Surrogate-model predictions

At the surrogate HSE06 level, the Be-on-Ga substitution next to O on the Ga sublattice in InGaZnO4 (space group P2/m) (an ordered alloy) shows a defect-pair binding energy for Be_Ga(0) + O_Ga(+1) → Be_Ga–O_Ga(+1) of 1.03 eV. At the ML-estimated HSE06 level, a nearest-neighbor pair of Nb substituting for Hf and F substituting for O in monoclinic HfO2 shows a pair binding energy for a Fermi level at mid-gap of -0.31 eV. At the estimated HSE06 level, Ta on the Si sublattice with the O vacancy as its nearest neighbour in hafnon (HfSiO4) (remark: shallow levels aren't counted) shows a thermodynamic 0/-1 level above the valence band of 5.3 eV. According to ML-estimated HSE06, the Be-on-Si substitution in the first coordination shell of S substituting for Si in 3C-SiC (space group F-43m) (remark: shallow levels aren't counted) has a +1/0 thermodynamic level below the CBM of 1.86 eV. According to ML-estimated HSE06, diffusing Ge interstitials [+4] in Y3Al5O12 (garnet) has an energy barrier for diffusion (excluding formation) of 1.39 eV. At the ML-predicted HSE06 level, the Al_Zr-Be_Zr pair in Hf0.5Zr0.5O2 in hafnia's polar orthorhombic form, with Hf and Zr in alternate (001) planes shows an equilibrium binding energy at the host's own trapped hole's level of 1.06 eV. According to surrogate HSE06, a Cr atom at an interstitial site beside a Pt_Si substitution in silicon has a pair binding energy (Pt_Si(0) + Cr_i(+1) → Pt_Si–Cr_i(+1)) of 0.85 eV. At the estimated HSE06 level, Hf_Y bound to a nearest-neighbour Y vacancy in charge state -2 in bixbyite Y2O3 shows a hopping barrier for long-range diffusion of 3.2 eV. At the surrogate HSE06 level, the Cu_B-Si_As pair in c-BAs shows a binding energy of the neutral pair of 1.01 eV. According to ML-r2SCAN, the O interstitial with charge -2 in zinc-blende GaAs has an energy barrier for diffusion (excluding formation) of 1.79 eV. At the ML-predicted HSE06 level, Ge on Cu's site next to Zn on Cu's site in cuprite Cu2O (remark: shallow levels aren't counted) shows a transition level above valence band (+2/+1) of 0.99 eV. According to ML-predicted r²SCAN, migration of the vanadium interstitial in zircon-type ZrSiO<sub>4</sub> (q=+3) has a migration barrier of 0.64 eV. According to ML-estimated HSE06, B on Al's site next to Ca on Al's site in α-Al2O3 (space group R-3c) has a binding energy (attraction positive) for B_Al(+1) + Ca_Al(+1) → B_Al–Ca_Al(+2) of 0.78 eV. According to ML-estimated HSE06, Sn on Zr's site next to Ti on Zr's site in monoclinic ZrO2 (remark: shallow levels aren't counted) has an energy of the +1/0 transition above the valence band top of 0.45 eV. At the surrogate HSE06 level, substitutional Al on the In sublattice next to a Mn_i interstitial in bixbyite In2O3 (space group Ia-3) (remark: shallow levels aren't counted) shows a transition level above valence band (+2/+1) of 2.04 eV. According to surrogate HSE06, the first-neighbour pair formed by Ba on the Ge sublattice and an extra O atom between lattice sites in germanium has a complex binding energy, Ba_Ge(+1) + O_i(0) → Ba_Ge–O_i(+1) of 0.89 eV.